Estimates from a network trained on simulations for materials that may not exist.

With ML-r²SCAN+rVV10, we obtain for trigonal Sn8Te15W6Se5 (P-31m) a shear modulus of 25.0 GPa.

Calculations on orthorhombic Ba3O2Te (Pmmn) with ML-GW (G0W0 from r²SCAN) yield an estimated band-gap energy of 3.33 eV.

With ML-r²SCAN+rVV10, we obtain for the (10-17) face of rhombohedral SnGeF6 (R-3m) a surface energy per unit area of 0.27 J m-2.

With ML-DFT (r2SCAN), we obtain for A15 Cr3Si an intraband plasma frequency of 3.90 eV.

With ML-DFT (r2SCAN), we obtain for the (001) face of orthorhombic Ta2Sc intermetallic (Fmmm) a r2SCAN-calculated fluorine adsorption energy ΔE_F of -2.90 eV.

Calculations on the YI3 bilayer with ML-r²SCAN+rVV10 (remark: this method failed a lab check) yield a work of adhesion of 0.171 J m-2.

Calculations on a Ge_P center in monoclinic LaSiP3 (P21/c) with ML-hybrid DFT (HSE06) (remark: further charges may be stable) yield an ε(+1/0) − Ev of 0.15 eV.

With ML-r²SCAN+rVV10, we obtain for trigonal ZnGa2ZrS6 (zinc gallium zirconium sulfide) (P-3m1) an E_f of -1.04 eV/atom.

With ML-r²SCAN+rVV10 with HSE06 band edges, we obtain for a Cl_S center in monoclinic NaTbS2 (sodium terbium sulfide) (Cc) (at the allowed chemical potentials that minimize its formation energy) (remark: further charges may be stable) an E_form (EF at midgap) of -0.61 eV.

With ML-r²SCAN+rVV10, we obtain for amorphous In45Mg36Ga19 oxide (remark: a learned potential made the glass) a mass per unit volume of 5.47 g/cc.

With ML-DFT (r2SCAN), we obtain for a dilute Ba solute in Cr (Im-3m) a heat of solution with respect to the pure elemental solute of 6.54 eV.

Calculations on Zr5In3B (P63/mcm) with ML-DFT (r2SCAN) yield a direction-averaged coefficient of linear thermal expansion (CLTE) at 300 K of 8.5 ppm/°C.

With ML-r²SCAN+rVV10, we obtain for monoclinic Ca6P3OSe2 (C2/m) an E_f of -1.90 eV/atom.

Calculations on the VNi2Ga/Si(001) metal-semiconductor junction, with In segregation with ML-r²SCAN with HSE06 band edges (remark: this method failed a lab check) yield a Schottky barrier to the conduction band of 0.46 eV.

With ML-hybrid DFT (HSE06), we obtain for C14Ba20CoB8O8 (P-1) an estimated band-gap energy of 0.49 eV.

Calculations on Sr2SmCu2RuO8 (P3) with ML-DFT (r2SCAN) yield a shear modulus of 64 GPa.

Calculations on amorphous Ga55Mg40La5 oxide with an ML model of a learned potential yield a density (d) of 3.98 g/cc.

Calculations on CsKAlGaBr4F4 (P-1) with ML-r²SCAN+rVV10 yield an effective mass (holes) of 4.2 m_e.

With ML-DFT (r2SCAN), we obtain for the (100) surface of SnSiTe3 (P21/c) (from the bulk band edges) an ionization energy of 4.85 eV.

With ML-r²SCAN with HSE06's shift, we obtain for amorphous Sb11Ga8Pb76Se5 (remark: a learned potential made the glass; this method failed a lab check) an estimated E_Tauc of 0.96 eV.

Calculations on ZnS(110) (F-43m)/CoPt(100) (P4/mmm) with ML-r²SCAN+rVV10 (remark: this method failed a lab check) yield an interfacial work of separation of 1.87 J m-2.

With an ML model of a dielectric-dependent hybrid+SOC, we obtain for a CaHf0.5Zr0.5O3/KNb0.75Ta0.25O3 heterostructure, coherently strained to (001)-oriented BiScO3 (remark: this method failed a lab check) a conduction band step from CaZr0.5Hf0.5O3 to KTa0.25Nb0.75O3 of -2.93 eV.

With ML-r²SCAN+rVV10, we obtain for the (101) face of tetragonal AlPb2Sb (aluminum lead antimonide) (I-42d) a WF of 4.19 eV.

Calculations on Ga–Si–Se–S glass (4 at.% Ga, 49 at.% Si, 21 at.% Se and 26 at.% S) with ML-r²SCAN+D3 (remark: a learned potential made the glass) yield an estimated Eg excluding tail states of 1.93 eV.

With ML-r²SCAN+rVV10, we obtain for Ho2Sn3S6 (P-1) a shear modulus of 24.0 GPa.

With ML-r²SCAN+rVV10, we obtain for the Ba(110)/TiO2(101) (anatase type) interface (remark: this method failed a lab check) an interfacial work of separation of 1.72 J m-2.

With ML-r²SCAN+rVV10, we obtain for orthorhombic SiGeTeO3 (Pca21) an estimated band-gap energy of 2.04 eV.

With ML-DFT (PBEsol), we obtain for hexagonal HfTi3In3 intermetallic (P63/m) a bulk resistivity at room temperature of 110 uOhm cm.

With ML-r²SCAN+rVV10, we obtain for the (001) face of tetragonal Ca2MgZn2Se5 (calcium magnesium zinc selenide) (I-4m2) an ionization energy of 5.98 eV.

With ML-r²SCAN with HSE06 band edges, we obtain for the V3Pd/AlN(0001) metal-semiconductor junction (remark: this method failed a lab check) a Schottky barrier to the conduction band of 2.59 eV.

Calculations on the (110) surface of Ag2HgTiTe3O (Cm) with ML-r²SCAN+rVV10 yield a surface energy per unit area of 0.36 J m-2.

With ML-DFT (r2SCAN), we obtain for MnAl on amorphous SiO2 (remark: a learned potential made the glass) an unrelaxed work of separation of 0.63 J m-2.